Surrogate-model predictions

crystal & space group & system & functional & result \\
\hline
wurtzite AlN & - & Re-Sb pair (Re_Al–Sb_Al) & ML-predicted hybrid DFT (HSE06) & binding energy (Re_Al^0 + Sb_Al^+ -> (Re_Al–Sb_Al)^+, > 0 is attractive) 0.77 eV \\
molybdenite (MoS2) & P63/mmc, no. 194 & Li-Re pair (Li_Mo–Re_Mo) & estimated hybrid DFT (HSE06) & binding energy (Li_Mo^2- + Re_Mo^+ -> (Li_Mo–Re_Mo)^-, > 0 is attractive) 1.12 eV \\
monoclinic ZrO2 & P21/c & Fe on Zr's site next to Ti on Zr's site & ML-hybrid DFT (HSE06) & binding energy (neutral pair from neutral constituents, > 0 is attractive) 0.15 eV \\
CuAu-type In0.5Ga0.5As & - & Ca-Zn pair (Ca_In–Zn_Ga), modeled as an ordered alloy & estimated hybrid DFT (HSE06) & binding energy (neutral pair from neutral constituents, > 0 is attractive) -0.05 eV \\
diamond cubic Si & - & Te-Fe pair (Te_Si–Fe_i) & surrogate hybrid DFT (HSE06) & binding energy (Te_Si^2+ + Fe_i^0 -> (Te_Si–Fe_i)^2+, > 0 is attractive) 0.13 eV \\
zinc blende Si0.5Ge0.5 & - & As-Fe pair (As_Si–Fe_i), modeled as an ordered alloy & estimated hybrid DFT (HSE06) & binding energy (As_Si^+ + Fe_i^0 + e⁻ -> (As_Si–Fe_i)^0, > 0 is attractive) 0.07 eV \\
ordered Hf0.5Zr0.5O2 & Pc, no. 7 & As-Sr pair (As_Zr–Sr_Zr), modeled as an ordered alloy & surrogate hybrid DFT (HSE06) & binding energy (As_Zr^3- + Sr_Zr^2- -> (As_Zr–Sr_Zr)^5-, > 0 is attractive) -0.44 eV \\
hexagonal La2O3 & P-3m1 & Al on La's site next to Be on La's site & ML-predicted hybrid DFT (HSE06) & binding energy (Al_La^+ + Be_La^+ -> (Al_La–Be_La)^2+, > 0 is attractive) 0.53 eV \\
α-quartz SiO2 & P3221 & interstitial Cu next to interstitial vanadium (V, which isn't a vacancy) & ML-hybrid DFT (HSE06) & binding energy (Cu_i^+ + vanadium_i^2+ -> (Cu_i–vanadium_i)^3+, > 0 is attractive) -1.42 eV \\
β-Si3N4 & P63/m, no. 176 & Cr-Fe pair (Cr_i–Fe_i) & surrogate hybrid DFT (HSE06) & binding energy (Fermi level at the valence band maximum, > 0 is attractive) -1.82 eV \\
HfSiO4 & I41/amd, no. 141 & Fe-Ge pair (Fe_Hf–Ge_Si) & surrogate hybrid DFT (HSE06) & binding energy (Fe_Hf^2- + Ge_Si^2- -> (Fe_Hf–Ge_Si)^4-, > 0 is attractive) -1.02 eV \\
hexagonal GeO2 & - & Hf-C pair (Hf_Ge–C_i) & estimated hybrid DFT (HSE06) & binding energy (Hf_Ge^0 + C_i^2- -> (Hf_Ge–C_i)^2-, > 0 is attractive) 1.13 eV \\
InGaZnO4 & P2/m & Al on Ga's site next to interstitial Fe, an ordered alloy & ML-hybrid DFT (HSE06) & binding energy (neutral pair from neutral constituents, > 0 is attractive) 0.03 eV \\
zinc blende GaSb & - & La-Mn pair (La_Ga–Mn_i) & surrogate hybrid DFT (HSE06) & binding energy (Fermi level at the conduction band minimum, > 0 is attractive) 0.18 eV \\
HfO2 & Pca21 & Ca on Hf's site next to La on Hf's site & ML-hybrid DFT (HSE06) & binding energy (Ca_Hf^0 + La_Hf^- -> (Ca_Hf–La_Hf)^-, > 0 is attractive) 0.47 eV \\
cubic Y2O3 & Ia-3 & In on Y's site next to Zn on Y's site & ML-estimated hybrid DFT (HSE06) & binding energy (In_Y^2- + Zn_Y^- -> (In_Y–Zn_Y)^3-, > 0 is attractive) 0.07 eV \\